Machine-learning estimates, not calculations

At the ML-estimated HSE06 level, the calcium–beryllium complex (Ca_Zr–Be_i) in monoclinic ordered Hf0.5Zr0.5O2 (Pc, #7) (ordered arrangement of the alloy atoms) (remark: shallow levels aren't counted) shows a (0/2-) transition level below the conduction band of 0.83 eV.